Surrogate-model predictions

| formula | method | remark | work of separation [J m⁻²] |
|---|---|---|---|
| I4/m Hf<sub>5</sub>Te<sub>4</sub> (110) on Pm-3m ZrRu (110) | ML-r2SCAN+rVV10 | - | 1.96 |
| I4/mmm In (001) on P2<sub>1</sub>/c ZrO<sub>2</sub> (110) | ML-r2SCAN+rVV10 | this method failed a lab check: work of separation | 0.74 |
| Cu<sub>3</sub>Au (111)/Al-terminated Ti<sub>2</sub>AlC (0001) stack | ML-r2SCAN+rVV10 | this method has passed no lab check, and failed one on pairs that react | 3.07 |
| R3m InSe (0001) on R-3c InF<sub>3</sub> (10-11) | ML-r2SCAN+rVV10 | - | 0.27 |